Estimates, from a fitted model

For each compound: ML-estimated highest zone-center phonon frequency [cm⁻¹]; ML-estimated microhardness [GPa]; ML-estimated bulk modulus [GPa]; ML-estimated enthalpy of formation [eV/atom]; ML-estimated Debye temperature [kelvin]
Cd(ClO3)2: 1060 1.45 21.0 -0.38 230
CaCoOSe: 583 3.38 61 -1.7 281
YAl3Sc4O12: 780 14.3 199 -3.8 721
TlCeS2: 250 1.61 43.3 -1.7 202
Sc2Ir2O7: 714 14.0 222 -2.3 448
Ag3Cr4O12: 912 3.05 50 -1.4 259
LaAgSbPS6: 510 1.88 38.1 -0.9 231
P-3m1 PtC2F2: 1960 2.65 19.5 -0.69 173
Si3O4: 1047 13.6 67 -2.7 598
triclinic Li2CuTe2O8 (P-1): 817 5.9 79 -1.5 428
YbGeS3: 390 3.20 45.9 -1.3 248
InNb3Sb2: 257 4.18 126 -0.32 289
SbS: 302 1.00 26.8 -0.27 202
AgP0.8As0.2S3: 603 1.17 20.1 -0.27 187
Cs2RbGe3I9: 165 0.71 13.3 -0.9 121
rhombohedral Sb2O2.27Se0.73 (R-3m): 574 1.93 35.2 -1.2 234